Approximate values from a learned model for real and hypothetical materials:

With ML-r²SCAN+rVV10, we obtain for monoclinic Ni₂NbTe₃ (P2₁/m) a formation energy of -0.39 eV/atom.